Estimated by a model fitted to DFT

{"formula": "Fm-3m Al(110) on P63/mmc Co(10-10)", "xc": "ML-predicted r²SCAN+rVV10", "work of separation [J/m²]": 4.18}
{"formula": "film of Co2FeAl(110) (Fm-3m) on NbP(103) (I41md)", "xc": "ML-predicted r²SCAN+rVV10", "work of separation [J/m²]": 3.37}
{"formula": "film of YbPd(111) (Pm-3m) on HfS2(0001) (P-3m1)", "xc": "ML-predicted r²SCAN+rVV10", "remark": "this method failed a lab check: work of separation", "work of separation [J/m²]": 1.34}
{"formula": "film of ZrH2(101) (I4/mmm) on ZnTe(110) (F-43m)", "xc": "ML-predicted r²SCAN+rVV10", "remark": "this method failed a lab check: work of separation", "work of separation [J/m²]": 0.92}